Surrogate-model predictions

When RbDyO₂(0001) covered by Sn(110) is calculated with ML-r2SCAN+rVV10 (remark: this method failed a lab check: work of separation), the W_sep is 0.39 J/m².
We ran ML-r2SCAN+rVV10 on MnGa(001) covered by Pt₂Si(100) and found that its W_sep is 3.66 J/m².
We ran ML-r2SCAN+rVV10 on I-4 Ni3P(101) on Pnma TlAgTe(001) (remark: this method failed a lab check: work of separation) and found that its W_sep is 1.63 J/m².
When LaOS(110) covered by YSb(100) is calculated with ML-r2SCAN+rVV10 (remark: this method failed a lab check: work of separation), the W_sep is 0.79 J/m².
When Pm-3m ScAl3(111) on Im-3m Na(110) is calculated with ML-r2SCAN+rVV10, the W_sep is 0.97 J/m².
We ran ML-r2SCAN+rVV10 on P63/mmc Cd(0001) on Immm Sr2PdO3(001) (remark: this method failed a lab check: work of separation) and found that its W_sep is 0.66 J/m².
We ran ML-r2SCAN+rVV10 on P-6m2 WC(11-20) on Cm AlGa3N4(010) [wurtzite (11-20)] (remark: this method failed a lab check: work of separation) and found that its W_sep is 2.91 J/m².
When Pt₂Ge₃(201) covered by TiSe(101̄0) is calculated with ML-r2SCAN+rVV10, the W_sep is 1.45 J/m².
When Fm-3m ScS(100) on I41/a CaMoO4(101) is calculated with ML-r2SCAN+rVV10 (remark: this method failed a lab check: work of separation), the W_sep is 0.83 J/m².
We ran ML-r2SCAN+rVV10 on Ru(101̄0) covered by Ni₃C(112̄3) and found that its W_sep is 4.47 J/m².
We ran ML-r2SCAN+rVV10 on P63/mmc Ho(10-10) on Pm-3m NdCd(111) and found that its W_sep is 2.31 J/m².
We ran ML-r2SCAN+rVV10 on Na(110) covered by Ti₂O₃(011̄2) and found that its W_sep is 0.62 J/m².
We ran ML-r2SCAN+rVV10 on P4/mmm Sr2Nb5O9(001) on Fm-3m ThSe(100) and found that its W_sep is 2.1 J/m².
We ran ML-r2SCAN+rVV10 on LaVO₄(010) covered by Ru(101̄1) (remark: this method failed a lab check: work of separation) and found that its W_sep is 1.21 J/m².
When Na₂O(110) covered by KPrO₂(101̄4) is calculated with ML-r2SCAN+rVV10, the W_sep is 0.84 J/m².
We ran ML-r2SCAN+rVV10 on Zr₃Al₃C₅(0001) covered by Mn₅Ge₃(101̄0) and found that its W_sep is 2.18 J/m².